Machine-learning estimates, not calculations

formula	theory	work of separation [J/m²]
film of NbPd3(001) [I4/mmm] on Co2AlSi2(0001) [P-3m1]	estimated r2SCAN+rVV10	4.04